{"formula": "AuPd2Ca2", "sg": "C2/c", "xc": "ML-DFT (r2SCAN)", "bulk modulus B [GPa]": 74}
{"formula": "TaGa3RhSr3O12", "sg": "Amm2", "case": "neutral V(O) center, oxygen chemical potential at its upper limit", "xc": "ML-DFT (r2SCAN)", "energy of formation [eV]": 2.42}
{"formula": "cubic TiC(100) covered by α-Co2Si(101)", "xc": "ML-r2SCAN+rVV10", "remark": "this method failed a lab check", "ideal work of separation [J m⁻²]": 3.74}
{"formula": "In2MgAg2S5", "sg": "C2221", "xc": "ML-DFT (r2SCAN)", "r2SCAN high-frequency relative permittivity": 5.78}
{"formula": "amorphous Fe91Sr9 oxide", "xc": "ML-r2SCAN with HSE06's shift", "remark": "a learned potential made the glass; this method failed a lab check", "estimated band gap energy by the Tauc method [eV]": 3.84}
{"formula": "Fe2ErSi2", "sg": "I4/mmm", "case": "(105) slab", "xc": "ML-DFT (r2SCAN)", "work function Φ [eV]": 3.68}
{"formula": "Ni(111) bonded to MgGa2O4(001)", "xc": "ML-r2SCAN+rVV10 with HSE06 band edges", "n-type SBH [eV]": 1.68}
{"formula": "In3SbP2", "sg": "Cc", "case": "at 300 K", "xc": "ML-r2SCAN+rVV10", "phonon thermal conductivity of the isotopically pure crystal [W/m-K]": 14.7}
{"formula": "Cs2AgVS4", "sg": "Fddd", "case": "neutral S vacancy, S-rich", "xc": "ML-r2SCAN+rVV10", "energy of formation [eV]": 2.72}
{"formula": "MoScSr2O6", "sg": "C2/m", "xc": "ML-r2SCAN+U", "remark": "without LO-TO splitting", "maximum zone-center phonon frequency (no LO-TO splitting) [cm^-1]": 825}
{"formula": "In0.1875Ga0.8125As0.4375Sb0.5625/AlGaSb (Al fraction 0.4375) interface, coherently strained to (001)-oriented InP", "xc": "ML-HSE06+SOC", "remark": "this method failed a lab check", "valence band lineup (In0.1875Ga0.8125As0.4375Sb0.5625 measured from Al0.4375Ga0.5625Sb) [eV]": -0.14}
{"formula": "Ga2Sr2S5", "sg": "P-3m1", "case": "at T = 300 K", "xc": "ML-r2SCAN+rVV10", "phonon thermal conductivity of the isotopically pure crystal [W/m-K]": 5.7}
{"formula": "La0.51Si0.28Y0.21O1.64 glass", "xc": "an ML model of a learned potential", "volumetric mass density [g cm⁻³]": 5.16}
{"formula": "SiGe (Ge fraction 0.78125)/InGaAs (In fraction 0.0625) interface, coherently strained to (001)-oriented Si0.59Ge0.41", "xc": "ML-HSE06+SOC", "remark": "this method failed a lab check", "valence band lineup (Si0.21875Ge0.78125 measured from In0.0625Ga0.9375As) [eV]": 0.31}
{"formula": "tetragonal Ba2CaWO6(101)/cubic Ba2MgWO6(100) heterojunction, fit 3", "xc": "ML-r2SCAN+rVV10 with HSE06 band edges", "valence band lineup (Ba2CaWO6 measured from Ba2MgWO6) [eV]": 0.39}
{"formula": "RhSi–CdZnTe2(110) interface", "xc": "ML-DFT (r2SCAN)", "interface energy per unit area [J m⁻²]": 1.28}
{"formula": "Co12Cu2BiB18O43", "sg": "C2", "case": "B migration by the vacancy mechanism, charge: 2, path: the easiest", "xc": "ML-r2SCAN+U on a learned potential's paths", "diffusion energy barrier [eV]": 2.15}
{"formula": "BaSrInWO6", "sg": "C2/c", "case": "(100) surface", "xc": "ML-r2SCAN+U", "E_vac − E_VBM [eV]": 3.81}
{"formula": "Mo3In2Cl9", "sg": "C2/m", "case": "V(Mo) center", "xc": "ML-hybrid DFT (HSE06)", "remark": "further charges may be stable", "acceptor ionization energy (0/−) [eV]": 1.08}
{"formula": "Ti0.64Nb0.2Hf0.16O2.1 glass", "xc": "ML-r2SCAN+rVV10", "remark": "a learned potential made the glass", "formation energy E_f [eV atom⁻¹]": -3.27}
{"formula": "orthorhombic Cr3C2(001) deposited on orthorhombic Zn2SnO4(001) [spinel (100)]", "xc": "ML-r2SCAN+rVV10 with HSE06 band edges", "remark": "this method failed a lab check", "n-type SBH [eV]": -0.04}
{"formula": "aluminum silicon strontium oxynitride glass (Al0.67Si0.28Sr0.05O1.155N0.307)", "xc": "an ML model of a learned potential", "volumetric mass density [g cm⁻³]": 2.95}
{"formula": "Mg2C3", "sg": "Pnnm", "case": "P on C's site, in the growth that favours it most", "xc": "ML-r2SCAN with HSE06 band edges", "remark": "further charges may be stable", "defect formation energy E^f for a mid-gap Fermi level [eV]": 2.62}
{"formula": "crystalline NbPd electrode on a-ZrO2", "xc": "ML-DFT (r2SCAN)", "remark": "a learned potential made the glass; this method failed a lab check", "effective work function [eV]": 3.94}